- Ga3RuSr in Pm-3m: ML-DFT-r2SCAN plasma frequency 3.0 eV
- Au7PdSn7Ni16Fe in Fm-3m: ML-DFT-r2SCAN plasma frequency 4.5 eV
- Ga2VBe6Mn2La3 in P21/c: ML-DFT-r2SCAN plasma frequency 1.7 eV
- Rh2RuNi2 in P-3m1: ML-DFT-r2SCAN plasma frequency 6.2 eV
- Al2Zr3In4 in P21/c: ML-DFT-r2SCAN plasma frequency 2.3 eV
- GaPtSc2 in F-43m: ML-DFT-r2SCAN plasma frequency 4.4 eV
- Al8Fe4Yb in I4/mmm: ML-DFT-r2SCAN plasma frequency 3.6 eV
- Te2CuSeS4 in Cmcm: ML-r2SCAN+rVV10 plasma frequency 2.1 eV
- Sn2NiIn in Cmcm: ML-DFT-r2SCAN plasma frequency 5.2 eV
- ordered Ta1.5Nb1.5Ge5 in Imm2: ML-DFT-r2SCAN plasma frequency 2.6 eV
- LaNbIr2 in Cmcm: ML-DFT-r2SCAN plasma frequency 3.4 eV
- Hf2Sb2N3 in C2/m: ML-DFT-r2SCAN plasma frequency 4.4 eV
- TiSiN in P4/nmm: ML-DFT-r2SCAN plasma energy in r2SCAN 5.8 eV
- GaZn3Ti2Hf2 in R3m: ML-DFT-r2SCAN plasma frequency 2.6 eV
- AlOsFe14 in Cmmm: ML-DFT-r2SCAN plasma frequency 4.0 eV
- Al3Ag6La2 in P-62m: ML-DFT-r2SCAN plasma frequency 3.5 eV
- ZnHf5Sb3 in P63/mcm: ML-r2SCAN+rVV10 plasma frequency 2.7 eV
- Y6Mg15NbGa9Co3 in P-3: ML-DFT-r2SCAN plasma frequency 2.3 eV
- Cr4MnCu3O12 in Pnma: ML-DFT-r2SCAN plasma frequency 0.9 eV
- Mo5V5Se12S8 in Fmm2: ML-r2SCAN+rVV10 plasma frequency 0.6 eV
- Au2Ir2RhPa in Cmmm: ML-DFT-r2SCAN plasma frequency 4.2 eV
- Ba5Sr2Ca4 in C2/m: ML-DFT-r2SCAN plasma frequency 1.3 eV
- CrSi4Mo3W4 in P4/nmm: ML-DFT-r2SCAN plasma frequency 3.6 eV
- WAu2Zn in Cmmm: ML-DFT-r2SCAN plasma frequency 6.5 eV
- LaIn3Sn3Ge6 in P1: ML-DFT-r2SCAN plasma frequency 1.5 eV
- Zn8In4Ba in I4/mmm: ML-DFT-r2SCAN plasma frequency 5.5 eV
- RhIn3Mn4Li2Sr in C2/m: ML-DFT-r2SCAN plasma frequency 2.3 eV
- GaRu3Sc4 in Im-3m: ML-DFT-r2SCAN plasma frequency 4.8 eV
- Ta8Sn in C2/m: ML-DFT-r2SCAN plasma frequency 3.3 eV
- AlZn2Fe5 in I4/mmm: ML-DFT-r2SCAN plasma frequency 4.9 eV
- CuTaSi in Imma: ML-DFT-r2SCAN plasma frequency 2.4 eV
- Y3LaB24 in Cmmm: ML-DFT-r2SCAN plasma frequency 5.1 eV